Output of a DFT surrogate for real and hypothetical materials (not calculations).

According to ML-r2SCAN, BaMg3Ge6B6Pt3 (P-6) has a reflectivity at 550 nm of 49.0 %. According to ML-r2SCAN, PdRhRuW (Pmmm, No. 47) has a reflectivity at 550 nm of 68.5 %. According to ML-r2SCAN, BGaPt₂ (R3̄m, No. 166) has a reflectivity at 550 nm of 52.3 %. According to ML-r2SCAN, ScHfGaGe3 (Pm) has a reflectivity at 550 nm of 54.2 %. According to ML-r2SCAN, SeTaTi₂ (P4/mmm, No. 123) has a reflectivity at 550 nm of 53.3 %. According to ML-r2SCAN, Ag₄Al₃Mg₂Pt₂Sc₃ (P6̄2m, No. 189) has a reflectivity at 550 nm of 54.6 %. At the ML-r2SCAN level, Ge₃Te₆Zr₂ (Immm, No. 71) shows a reflectivity at 550 nm of 47.0 %. At the ML-r2SCAN level, Ga₄OPdSc₂ (Amm2, No. 38) shows a reflectivity at 550 nm of 52.2 %. According to ML-r2SCAN, Ga₃InMg₉PdTi₄ (R3̄m, No. 166) has a reflectivity at 550 nm of 54.4 %. At the ML-r2SCAN level, Sn₄Sr₅ (C2/m, No. 12) shows a reflectivity at 550 nm of 47.3 %. According to ML-r2SCAN, AlPd₆Zr₂ (I4̄m2, No. 119) has a reflectivity at 550 nm of 51.1 %. According to ML-r2SCAN, AgCr₄NbTiZn₄ (F4̄3m, No. 216) has a reflectivity at 550 nm of 57.3 %. At the ML-r2SCAN level, Ag₃Sr₄Zn (Pmm2, No. 25) shows a reflectivity at 550 nm of 64.3 %. At the ML-r2SCAN level, CuLa₈Sc₂ (C2/m, No. 12) shows a reflectivity at 550 nm of 67.6 %. At the ML-r2SCAN level, CoGa₁₀NiSc₂ (P4/mmm, No. 123) shows a reflectivity at 550 nm of 59.0 %. At the ML-r2SCAN level, Hf₂Ir₃V (R3̄m, No. 166) shows a reflectivity at 550 nm of 57.6 %.